# Surrogate-model predictions for known or invented materials

La-Pt-Zn-Al compound La₂PtZn₂Al₃ in P6₃/mmc / ML-HSE06 / predicted band gap: 0.00 eV
C₁₆H₁₆O₂S in P1̄ / ML-HSE06 / predicted band gap: 3.89 eV
Na₅V₂Ag₅H₂O₈F₂ in P1̄ / ML-G0W0 from HSE06 with spin-orbit coupling / predicted band gap: 3.72 eV
FeSn₂₃O₄₈ (iron tin oxide) in C2 / ML-HSE06 / predicted band gap: 1.89 eV
Na₂CdGaBr₇ (sodium cadmium gallium bromide) in Imma / ML-HSE06 / predicted band gap: 2.79 eV
Ba₃Ge₃O₆(HoO₃)₂ in P6̄2m / ML-HSE06 (remark: 4f levels left out) / predicted band gap: 5.11 eV
Pb₃LuO₂(O₂)₂ in C2 / ML-HSEsol / predicted band gap: 1.97 eV
TiV₂Se₄S₂ in P3m1 / ML-HSE06 / predicted band gap: 0.00 eV
C₆H₆AgN₃O₅ in P1̄ / ML-HSE06 / predicted band gap: 3.32 eV
CaAl₂Cl₈ (calcium aluminum chloride) in I4₁/acd / ML-HSE06 / predicted band gap: 6.82 eV
Mg₇Be₁₆Bi₂Te₂₃ (magnesium beryllium bismuth telluride) in P1 / ML-HSEsol / predicted band gap: 1.03 eV
Ba3Sm2Ag2O5Te2 in C2 / ML-HSE06 (remark: 4f levels left out) / predicted band gap: 2.70 eV
CsBi₃S₅ (cesium bismuth sulfide) in P2₁/c / ML-HSE06 / predicted band gap: 1.98 eV
Ag₄TiS₄ (silver titanium sulfide) in I4̄2m / ML-GW (G0W0 from r²SCAN) / predicted band gap: 2.16 eV
RhPaS₃ (rhodium protactinium sulfide) in Pnma / ML-HSE06 / predicted band gap: 0.91 eV
Ca₂Ge(PO₄)(P₂O₇) in P2₁/c / ML-HSE06 / predicted band gap: 4.09 eV
C₂H₈CoMoBr₂O₄ in P2₁/c / ML-HSE06 / predicted band gap: 3.57 eV
CuSc₂NpO₈ (copper scandium neptunium oxide) in C2/m / ML-HSE06 / predicted band gap: 1.84 eV
Cs3Ta2AsS11 in Cc / ML-HSE06 / predicted band gap: 2.81 eV
Sr₆Zn₅S₁₅ (strontium zinc sulfide) in R32 / ML-HSE06 / predicted band gap: 2.70 eV
Zn₂NBr in Pna2₁ / ML-HSE06 / predicted band gap: 3.26 eV
Ba₃Sn₂O₃ (barium tin oxide) in Cmcm / ML-HSE06 / predicted band gap: 0.00 eV
CaScIO₆ in P3̄1c / ML-HSE06 / predicted band gap: 4.71 eV
C₁₄H₁₀BrN₃Mg in P1̄ / ML-HSE06 / predicted band gap: 3.03 eV
Be₁₂V₇PO₃₂ in R3m / ML-DD-RSH-CAM with spin-orbit coupling / predicted band gap: 6.35 eV
AgAlO₂ (silver aluminum oxide) in R3m / ML-HSE06 / predicted band gap: 2.63 eV
Ba-In-Bi compound BaIn₃Bi₄ in C2/c / ML-HSE06 / predicted band gap: 0.00 eV
Cd₂NiO₄ (cadmium nickel oxide) in C2/m / ML-HSE06 / predicted band gap: 1.52 eV
CaZn3(CO3)4 in R32 / ML-HSE06 / predicted band gap: 6.09 eV
Li₉Bi₄As₃Se₃O₁₅ in P2₁/m / ML-HSE06 / predicted band gap: 2.95 eV
SnTe₄Mo₈PbS₂₄ in Pnnm / ML-HSE06 / predicted band gap: 1.24 eV
ordered Ba₀.₈Sr₀.₂F₂ in I4/m / ML-HSE06 / predicted band gap: 8.72 eV